Rough figures, taken from calculations and perturbed at random.

For Al on Sn's site next to In on Sn's site in rutile SnO2 (P42/mnm), the approximate HSE06 E_bind (Fermi level at the conduction band minimum, positive if bound) is -0.31 eV.
What does approximate r2SCAN give for the E(solute at interface) − E(solute in bulk GaSb) of Bi in place of Sb at the interface of InAs on GaSb(001) (1.33×10¹⁴ per cm²)? about 0.0 eV.
At the approximate r2SCAN level, the band offset shift (GaAs − Ge) for Si in place of Ge at the interface of GaAs on Ge(001) (1.55×10¹⁴ per cm²) is -0.05 eV.
For O migration by the interstitial mechanism in ZnTe (F-43m, zinc-blende, charge 0), the migration barrier for 3D percolation expected from approximate HSE06 is about 1.47 eV.
The short answer is that the approximate r2SCAN+rVV10 with HSE06 band edges ΔEc (MoSi2N4 relative to Mo0.75W0.25Te2) for a bilayer with MoSi2N4 on top of Mo0.75W0.25Te2 is about 0.1 eV.
For the E_seg (from bulk Si) of the Si0.75Ge0.25/Si(110) heterostructure with an interfacial Ge or Si atom replaced by Se (1.19×10¹⁴ per cm²) (remark: the alloy is an ordered stand-in), approximate HSE06 yields about 0.0 eV.
In the approximate HSE06 description of N_{O}–Ca_{La} in rhombohedral LaAlO3 (remark: the host may rearrange around Ca_La–N_O(0)), the E_bind (neutral pair from neutral constituents, positive if bound) is 1.50 eV.
The approximate HSE06 value of the metastable (+1/+2) defect level below the bottom of the conduction band for Si_{i}–As_{Si} in diamond cubic Si (Fd-3m, #227) is 0.95 eV.
Approximate HSE06 predicts the E_mig within the (0 0 1) plane for S interstitial migration in rhombohedral YOF (R-3m, #166, q = +2) (remark: In r2SCAN a form with the displaced host atom further from the guest, or the host further rearranged, lies up to 0.6 eV below the lowest compact form; In r2SCAN the search met a form with two or more host atoms on other elements' sites, 2.3 eV under the path's top) to be 0.86 eV.
Approximate r2SCAN predicts the barrier to migration in the [0 0 1] direction for Ag interstitial migration in β-Si3N4 (P63/m, #176, q = 0, unpaired electrons: 1) to be about 0.38 eV.
The Schottky barrier Φn for TiC/Cd2SeTe(001) (remark: this method failed a lab check: a barrier's change between two contacts on one III–V crystal; this method failed a lab check: a barrier's change between two nitrides or other such compounds on Si or Ge), according to approximate r2SCAN with HSE06 band edges, is about -0.30 eV.
If you need the ΔEc (PtS2 relative to MoTeSe) for a bilayer with PtS2 on top of MoTeSe, approximate r2SCAN+rVV10 with HSE06 band edges gives -0.04 eV.
If approximate r2SCAN (VASP, relaxed, spin orbit: False) is used for sample 4 of the Si0.5Ge0.5/amorphous Ni0.50(Si,Ge)0.50 junction with Si replaced by In at site 4 of plane 2 (neighbour shell of 1 Ni, 2 Ge and 2 Si), the resulting change in electron Schottky barrier height is about 0.04 eV.
The approximate r2SCAN+rVV10 with HSE06 band edges prediction for the ΔEv (SiGe relative to Na2Se) of a SiGe(110)/Na2Se(110) stack is 1.57 eV.
In the approximate r2SCAN description of Va_{Ga}–Mg_{Ga} in zinc-blende GaAs (F-43m, #216) (remark: Mg_Ga–v_Ga(0) can rearrange into a lower defect; the host may rearrange around Mg_Ga–v_Ga(0); Mg_Ga–v_Ga can rearrange into a lower defect), the (-2/0) defect level above the top of the valence band is 0.69 eV.
For the energy at the top of the highest solute-atom jump of vacancy-assisted diffusion of substitutional F on O sites in hexagonal La2O3 (P-3m1, #164, q = +3) (remark: The guest and the vacancy have formal charges of one sign, so they may repel, and be kept together only by the definition), approximate HSE06 yields about 0.4 eV.
With exchange and correlation described by approximate r2SCAN+rVV10 with HSE06 band edges, the Schottky barrier Φp for the LaRh2(100)/AgAuF4(100) interface (remark: this method failed a lab check: a barrier's change between two metals on one substrate) is about 1.23 eV.
The approximate HSE06 result for the metastable donor ionization energy (0/+1) of H_{i}–Mg_{Ti} in rutile TiO2 (remark: sensitive to the host's soft mode; the host may rearrange around Mg_Ti–H_i(+1)) is 2.85 eV.
